Estimates from a network trained on simulations for materials that may not exist (not simulated directly).

ML-r2SCAN+U gives PuOI (P4/nmm) a predicted band-gap energy of 0.99 eV.